Machine-learning estimates for materials that may not exist.

Compound; Space group; System; Functional; Remark; Result
ScNi2V; I4/mmm; -; ML-r2SCAN meta-GGA; -; formation energy -0.21 eV/atom
a-Si10Sb43S47; -; -; an ML model of a learned potential; -; density 3.94 g/cm³
Rb2(SeH)I; R3m; -; ML-r²SCAN+rVV10; -; mean electron effective mass 0.38 m_e
Ag2ZnSi2O6; Fdd2; -; ML-r2SCAN meta-GGA; without LO-TO splitting; highest zone-center phonon frequency 1034 cm-1
amorphous 40.5SrO·18.9Sc2O3·16.2La2O3·24.3SiO2; -; -; ML-HSE06 hybrid DFT; a learned potential made the glass; estimated gap with tail states 5.03 eV
Cr3Nb13; Amm2; -; ML-r2SCAN meta-GGA; -; bulk modulus 159 GPa
a-Si0.89Sc0.07Al0.04O1.228N0.478; -; -; an ML model of a learned potential; -; density 2.60 g/cm³
Ti on 6H-SiC(000-1); -; -; ML-r²SCAN with HSE06 band edges; this method failed a lab check; electron barrier 0.44 eV
Ni6SnAs; P4/mmm; -; ML-r2SCAN meta-GGA; -; formation energy -0.14 eV/atom
Cr2Ni4IrPt4Rh; I4/mmm; -; ML-r2SCAN meta-GGA; -; bulk modulus 227 GPa
Ba2NiZn2Se5; I-4m2; -; ML-r²SCAN+rVV10; -; mean electron effective mass 2.23 m_e
NaZn2GaO4; I-42m; (001) surface plane, from the bulk band edges; ML-HSE06 hybrid DFT; -; ionization energy 5.97 eV
K4SbP3; Amm2; -; ML-HSE06, on the structure from B3LYP; -; electronic permittivity in HSE06 5.04
NbIr3 deposited on α-Ga2O3 (0001); -; -; ML-r²SCAN with HSE06 band edges; this method failed a lab check; electron barrier 0.96 eV
PbHfO3–AgTaxNb1−xO3 (x = 0.25) heterointerface on a (001) Ba0.5Pb0.5TiO3 substrate; -; -; an ML model of a dielectric-dependent hybrid + SOC; this method failed a lab check; electron barrier from the first layer into the second -0.81 eV
amorphous Fe81Si19 oxide; -; -; ML-r²SCAN+rVV10; a learned potential made the glass; Young's modulus 88 GPa